Machine-learned estimates follow: all values approximate what the named method would give, and none is a calculation or measurement. Some random noise has been added.

For the Cr$_{3}$Si/Si(110) interface with the Sn-on-Si substitution (remark: an idealized interface), ML-estimated r²SCAN gives the solute segregation energy (energy with the dopant at its preferred interface site less that with it in the semiconductor) as -0.6 eV.
The table lists the ML-estimated r²SCAN energy of segregation (dopant at the optimal interface site minus dopant in the semiconductor) for C at an interstitial site at the interface of Pd$_{2}$Ge on Ge(111) (remark: an idealized interface) as -1.7 eV.
The pair binding energy (positive if bound) for neutral defects for the Mn-Au pair (Mn$_{i}$–Au$_{i}$) in A-lanthanum sesquioxide, according to ML-estimated HSE, is about 3.4 eV.
This section concerns B on Cu's site next to interstitial S in cuprite Cu2O, whose complex binding energy (neutral defects, energy released on pairing) in ML-estimated HSE is about 3.61 eV.
Going by ML-estimated HSE, the binding energy Eb (neutral defects, energy cost of separating the pair) for the C_As–Cu_Ga pair in GaAs should be 0.1 eV.
The short answer is that the ML-estimated r²SCAN interfacial dopant segregation energy for substitutional C at the amorphous Si$_{0.9}$Ge$_{0.1}$O$_{2}$/Si(001) interface (remark: an idealized interface; a learned potential made the glass) is -1.4 eV.
The ML-estimated HSE functional places the interstitial trapping energy for a vacant site bordered by one In in substitutional positions in Ge with interstitial C attached (remark: all defects neutral) at about 4.3 eV.
